Task: estimate the ML-r2SCAN result for CoIr4Al5 (P4/mmm).
Answer: plasma frequency ω$_p$ 4.03 eV

Task: estimate the ML-r2SCAN result for RuCa$_4$Zn$_3$ (P4/mmm, #123).
Answer: plasma frequency ω$_p$ 4.47 eV

Task: estimate the ML model of the bands' velocities (r2SCAN, with PBEsol's spin-orbit correction) result for Li$_{10}$PrTl$_2$Sb$_4$ (R$\bar{3}$m, #166).
Answer: plasma energy ħω_p (r2SCAN) 2.70 eV

Q: What does ML-r2SCAN give for TiPt5Hg2 (I4/mmm)?
A: The plasma frequency ω$_p$ is 3.43 eV.

Q: What does ML-r2SCAN give for La$_2$IrPt$_9$ (Cmmm, #65)?
A: The plasma frequency ω$_p$ is 3.92 eV.

Q: What does ML-r2SCAN give for Ca$_5$Cu$_2$Zn (I4/mcm, #140)?
A: The plasma frequency ω$_p$ is 3.08 eV.

Task: estimate the ML-r2SCAN result for TiPtAuIn (F$\bar{4}$3m, #216).
Answer: plasma frequency ω$_p$ 4.22 eV

Q: What does ML-r2SCAN give for CaNiGa (P4/nmm, #129)?
A: The plasma frequency ω$_p$ is 4.40 eV.

Task: estimate the ML-r2SCAN result for CaNiGe (P4/nmm, #129).
Answer: plasma frequency ω$_p$ 4.29 eV

Q: What does ML-r2SCAN give for Hf$_2$CrC$_6$ (Pbam, #55)?
A: The plasma frequency ω$_p$ is 2.11 eV.

Q: What does ML-r2SCAN give for Sc3IrGa3 (C2/m)?
A: The plasma frequency ω$_p$ is 2.69 eV.

Task: estimate the ML-r2SCAN result for Hf$_3$ScPt$_3$ (I4/mmm, #139).
Answer: plasma frequency ω$_p$ 3.57 eV

Q: What does ML-r2SCAN, from the Fermi surface give for GaTiRu$_4$AlSi (P4/mmm, #123)?
A: The ⟨ω$_p$⟩ is 5.04 eV.

Task: estimate the ML-r2SCAN+rVV10 result for Ca$_3$Ir$_2$Sb$_4$ (C2/m, #12).
Answer: plasma frequency ω$_p$ 2.70 eV

Q: What does ML-r2SCAN give for CaMg2VPd2Au5 (P63mc)?
A: The plasma frequency ω$_p$ is 3.08 eV.

Task: estimate the ML-r2SCAN result for AlFe$_{10}$Ir (Cm, #8).
Answer: plasma frequency ω$_p$ 4.25 eV

Q: What does ML-r2SCAN give for AuZn13 (C2/m)?
A: The plasma frequency ω$_p$ is 6.42 eV.

Q: What does ML-r2SCAN give for Ti$_2$Ga$_6$Bi$_2$Sb$_4$Au$_3$ (C2/m, #12)?
A: The plasma frequency ω$_p$ is 2.72 eV.

Task: estimate the ML-r2SCAN result for Y$_5$Co$_{10}$B$_5$Rh (P6$_3$mc, #186).
Answer: plasma frequency ω$_p$ 1.67 eV

Q: What does ML-r2SCAN give for ZrAg$_3$Zn$_2$ (P6$_3$/mmc, #194)?
A: The plasma frequency ω$_p$ is 4.41 eV.

Task: estimate the ML-r2SCAN result for ZrNbTi6 (R3).
Answer: plasma frequency ω$_p$ 2.44 eV

Q: What does ML-r2SCAN give for Sr$_3$Y$_6$In$_4$Hg$_2$P$_8$ (P$\bar{1}$, #2)?
A: The plasma frequency ω$_p$ is 2.14 eV.

Q: What does ML-r2SCAN give for Y$_3$Pd$_2$Ir$_7$ (R$\bar{3}$m, #166)?
A: The plasma frequency ω$_p$ is 2.94 eV.

Task: estimate the ML-r2SCAN, from the Fermi surface result for Mg$_4$CuAg$_2$ (R$\bar{3}$m, #166).
Answer: ⟨ω$_p$⟩ 6.61 eV